{"compound": "amorphous Ga27Se52Te21", "method": "ML-r2SCAN+rVV10", "remark": "a learned potential made the glass", "formation energy [eV per atom]": -0.4}